Estimates for ideal, clean interfaces

| Formula | Method | Remark | Result |
|---|---|---|---|
| Fm-3m Cu(111) on P-3m1 CaZn2As2(0001) | ML-predicted r2SCAN+rVV10 | this method failed a lab check: work of separation | work per unit area to separate the interface into two free surfaces 1.63 J m⁻² |
| P-62m Pd2Si(11-21) on Cmcm ZrSi(001) | ML-predicted r2SCAN+rVV10 | - | work per unit area to separate the interface into two free surfaces 3.21 J m⁻² |
| R-3m SrCN2(01-12) on I41/a SrAu2O4(110) | ML-predicted r2SCAN+rVV10 | - | work per unit area to separate the interface into two free surfaces 1.28 J m⁻² |
| Fm-3m Rh(100) on I4/mcm Ba3TiS5(001) | ML-predicted r2SCAN+rVV10 | this method failed a lab check: work of separation | work per unit area to separate the interface into two free surfaces 1.65 J m⁻² |
| hexagonal Sm (0001) with a trigonal Sc2C (01-11) overlayer | ML-predicted r2SCAN+rVV10 | - | work per unit area to separate the interface into two free surfaces 2.14 J m⁻² |
| Pm-3m YAg(100) on Pna21 MgSiN2(010) | ML-predicted r2SCAN+rVV10 | this method failed a lab check: work of separation | work per unit area to separate the interface into two free surfaces 2.84 J m⁻² |
| B35 CoSn (10-10) with a cubic ZrC (100) overlayer | ML-predicted r2SCAN+rVV10 | - | work per unit area to separate the interface into two free surfaces 2.37 J m⁻² |
| Pnma TiSi(001) on R-3 ScCl3(0001) | ML-predicted r2SCAN+rVV10 | this method failed a lab check: work of separation | work per unit area to separate the interface into two free surfaces 0.44 J m⁻² |
| I41/amd YSi2(103) on P4/mmm MnPd(110) | ML-predicted r2SCAN+rVV10 | - | work per unit area to separate the interface into two free surfaces 2.92 J m⁻² |
| full-Heusler Co2FeAl (100) with a tetragonal Zr2Si (001) overlayer | ML-predicted r2SCAN+rVV10 | - | work per unit area to separate the interface into two free surfaces 5.16 J m⁻² |
| orthorhombic IrSi (010) with a hexagonal PtSn (10-10) overlayer | ML-predicted r2SCAN+rVV10 | - | work per unit area to separate the interface into two free surfaces 2.17 J m⁻² |
| Pnma TiB(001) on Fm-3m ErSb(100) | ML-predicted r2SCAN+rVV10 | - | work per unit area to separate the interface into two free surfaces 2.41 J m⁻² |
| hexagonal HfB2 (10-11) with a hexagonal Ti2GaC (0001) overlayer | ML-predicted r2SCAN+rVV10 | - | work per unit area to separate the interface into two free surfaces 4.23 J m⁻² |
| trigonal TiSe2 (0001) with a face-centered cubic Pd (111) overlayer | ML-predicted r2SCAN+rVV10 | - | work per unit area to separate the interface into two free surfaces 1.42 J m⁻² |
| hexagonal Ru (10-10) with an orthorhombic ZrPtGe (001) overlayer | ML-predicted r2SCAN+rVV10 | - | work per unit area to separate the interface into two free surfaces 4.13 J m⁻² |
| K (110) in contact with Y-terminated aluminium diboride-type YB2 (11−21) | ML-predicted r2SCAN+rVV10 | this method has passed no lab check, and failed one on pairs that react | reversible work per unit area to separate the interface into two free surfaces 0.58 J m⁻² |
| trigonal ZrSe2 (0001) with a monoclinic Sr2Ru3O10 (100) overlayer | ML-predicted r2SCAN+rVV10 | this method failed a lab check: work of separation | work per unit area to separate the interface into two free surfaces 0.39 J m⁻² |
| Pb (111) in contact with TiSi2 (111) (C49 type) | ML-predicted r2SCAN+rVV10 | this method has passed no lab check, and failed one on pairs that react | reversible work per unit area to separate the interface into two free surfaces 1.14 J m⁻² |
| R-3c Al2O3(0001) on P-3m1 Ge2Sb2Te5(0001) | ML-predicted r2SCAN+rVV10 | - | work per unit area to separate the interface into two free surfaces 0.41 J m⁻² |
| monoclinic Gd3BiO3 (100) with a cubic MgAg (110) overlayer | ML-predicted r2SCAN+rVV10 | this method failed a lab check: work of separation | work per unit area to separate the interface into two free surfaces 1.23 J m⁻² |
| orthorhombic CoGe2 (111) with an α-Co2Si (001) overlayer | ML-predicted r2SCAN+rVV10 | - | work per unit area to separate the interface into two free surfaces 3.2 J m⁻² |
| tetragonal GeO2 (100) with a H-phase Ti2AlN (10-10) overlayer | ML-predicted r2SCAN+rVV10 | this method failed a lab check: work of separation | work per unit area to separate the interface into two free surfaces 2.34 J m⁻² |
| tetragonal AgTaF6 (001) with a tetragonal ZnP2 (001) overlayer | ML-predicted r2SCAN+rVV10 | - | work per unit area to separate the interface into two free surfaces 0.83 J m⁻² |
| Fm-3m HoS(100) on Fm-3m Co2MnAl(110) | ML-predicted r2SCAN+rVV10 | - | work per unit area to separate the interface into two free surfaces 2.15 J m⁻² |